These calculated values have been blurred a little, so none is exact

formula & system & functional & remark & result \\
\hline
diamond & vacancy left by a missing C atom in the first coordination shell of Al at a site normally held by C & approximate HSE06 & Al_C–v_C(-3) may not be converged & transition level above valence band (-2/-3) 3.85 eV \\
2H-AlN & complex of Ca in place of one Al atom and Sc on the Al site & approximate HSE06 & - & binding energy of the -1 complex -0.43 eV \\
beta-Si3N4 & Al_Si substitutional defect directly beside Si on the N sublattice & approximate HSE06 & - & neutral complex dissociation energy 3.27 eV \\
bixbyite In2O3 & N on O's site & approximate HSE06 & - & (0/-1) level measured from the valence band maximum 1.38 eV \\